Estimated by a model fitted to DFT

Task: estimate the estimated r2SCAN+rVV10 result for Y₄C₅(010) (Pbam) on top of dysprosium dihydride (111) (Fm3̄m).
Answer: ideal work of separation 2.24 J/m^2

Task: estimate the estimated r2SCAN+rVV10 result for thorium(111) (Fm3̄m) on top of distrontium germanide (100) (Pnma) (remark: this method failed a lab check: work of separation).
Answer: ideal work of separation 0.95 J/m^2

Task: estimate the estimated r2SCAN+rVV10 result for TbZn(111) (Pm3̄m) on top of trinickel phosphide (110) (I4̄).
Answer: ideal work of separation 2.98 J/m^2

Q: What does estimated r2SCAN+rVV10 give for copper disulfide (110) (Pa3̄) on top of tantalum monoboride (010) (Cmcm)?
A: The ideal work of separation is 4.43 J/m^2.

Q: What does estimated r2SCAN+rVV10 give for Ta₂Se₃(101̄) (P2₁/m) on top of barium titanate (010) (Amm2) (remark: this method failed a lab check: work of separation)?
A: The ideal work of separation is 0.7 J/m^2.

Q: What does estimated r2SCAN+rVV10 give for tungsten disilicide (101) (I4/mmm) on top of actinium dihydride (111) (Fm3̄m)?
A: The ideal work of separation is 1.81 J/m^2.

Task: estimate the estimated r2SCAN+rVV10 result for P63/mmc Ti3Al(0001) on R-3m Ba3As2O8(0001) (remark: this method failed a lab check: work of separation).
Answer: ideal work of separation 0.92 J/m^2

Q: What does estimated r2SCAN+rVV10 give for BaNbO₃(100) (Pm3̄m) on top of ruthenium(101̄0) (P6₃/mmc)?
A: The ideal work of separation is 3.12 J/m^2.

Task: estimate the estimated r2SCAN+rVV10 result for K(110) on ZrN(001) (rock salt structure) (remark: this method has passed no lab check, and failed one on pairs that react).
Answer: ideal work of separation 0.54 J/m^2

Q: What does estimated r2SCAN+rVV10 give for TiTc(100) (Pm3̄m) on top of SiC₂N₄(100) (Pn3̄m) (remark: this method failed a lab check: work of separation)?
A: The ideal work of separation is 2.14 J/m^2.

Task: estimate the estimated r2SCAN+rVV10 result for AgMg(110)/antimony trioxide (100) (valentinite type) (remark: this method failed a lab check: a work of adhesion's change between two substrates).
Answer: ideal work of separation 0.3 J/m^2

Task: estimate the estimated r2SCAN+rVV10 result for P6222 NbSi2(10-10) on P63/mmc Zn(10-10).
Answer: ideal work of separation 2.52 J/m^2

Q: What does estimated r2SCAN+rVV10 give for protactinium(110) (I4/mmm) on top of lead selenide (100) (Fm3̄m) (remark: this method failed a lab check: work of separation)?
A: The ideal work of separation is 2.06 J/m^2.

Q: What does estimated r2SCAN+rVV10 give for barium zinc oxysulfide (010) (Cmcm) on top of RuAl₂(001) (Fddd)?
A: The ideal work of separation is 0.9 J/m^2.

Q: What does estimated r2SCAN+rVV10 give for TiRu(110) (Pm3̄m) on top of gallium antimonide (110) (F4̄3m) (remark: this method failed a lab check: work of separation)?
A: The ideal work of separation is 2.62 J/m^2.

Task: estimate the estimated r2SCAN+rVV10 result for zirconium monosulfide (001) (P4/nmm) on top of rubidium bromide (100) (Fm3̄m) (remark: this method failed a lab check: work of separation).
Answer: ideal work of separation 0.32 J/m^2